| formula | space group | theory | static dielectric constant ε0 |
|---|---|---|---|
| AgCsTe | I-4m2, #119 | ML-r2SCAN and r2SCAN+rVV10 | 9.7 |
| Zn2CoTa2O8 | C2/c | ML-r2SCAN+U and HSE06 | 16.7 |
| CuKC2 | P4_2/mmc, #131 | ML-r2SCAN | 6.6 |
| HfMgSe3 | P2_1, #4 | ML-r2SCAN and r2SCAN+rVV10 | 18.4 |
| WP4O12 | C2/m, #12 | ML-r2SCAN+U and HSE06 | 6.14 |
| TiSnO4 | Cmmm | ML-r2SCANh | 44.1 |
| Na7LiTa7NbO16 | P63/mmc | ML-r2SCANh | 11.8 |
| Al9InMg5Te20 | P1, #1 | ML-r2SCAN and r2SCAN+rVV10 | 9.1 |
| Be2CdO3 | Cc, #9 | ML-r2SCAN and r2SCAN+rVV10 | 9.3 |
| TlDyNd3Na3Te8 | P2_1/m, #11 | ML-r2SCAN | 18.5 |
| WTiO5 | P4/n, #85 | ML-r2SCAN+U, with HSE06's ε∞ | 19.4 |
| Bi2Zr4O11 | P2_1/c, #14 | ML-r2SCANh | 32.0 |
| CAs2S7 | P-1, #2 | ML-r2SCAN and r2SCAN+rVV10 | 6.40 |
| Cu3Rb7O8 | P1, #1 | ML-r2SCAN | 7.9 |
| RaHfS3 | Pnma | ML-r2SCAN and r2SCAN+rVV10 | 48.2 |
| CoVAl2O7 | C2/c, #15 | ML-r2SCAN+U and HSE06 | 13.3 |
| Cs24Cr7MoO28 | P-31m | ML-r2SCAN+U and HSE06 | 10.9 |
| CrI2 | C2/m, #12 | ML-r2SCAN+U+rVV10 and HSE06 | 6.7 |
| CaTa6CrS4O15 | P21/c | ML-r2SCAN+U | 25.7 |
| HgBe3Ca2F12 | Cmc2_1, #36 | ML-r2SCAN | 8.0 |
| Tl2ZnB2O5 | C2/c | ML-r2SCAN | 12.7 |
| InBP2 | Pna2_1, #33 | ML-HSEsol | 11.7 |
| SnAu8S6 | Pna2_1, #33 | ML-r2SCAN and r2SCAN+rVV10 | 11.4 |
| ZrCs2As2 | P-4m2, #115 | ML-r2SCAN+rVV10 | 14.1 |